Machine-learning estimates, not calculations

HfO2 (Pca21), C on O's site next to W on Hf's site
functional: ML-estimated DFT-HSE06
binding energy (positive if they attract) (C_O(-2) + W_Hf(0) → C_O–W_Hf(-2)): 0.78 eV

4H-SiC (P6_3mc, No. 186), Ag_C-B_Si
functional: ML-estimated DFT-HSE06
binding energy (positive if they attract) (Ag_C(-2) + B_Si(-1) → Ag_C–B_Si(-3)): 0.27 eV

alpha-Al2O3, N_i-Na_i
functional: ML-predicted DFT-HSE06
remark: shallow levels aren't counted
transition level above valence band (+2/+1): 2.37 eV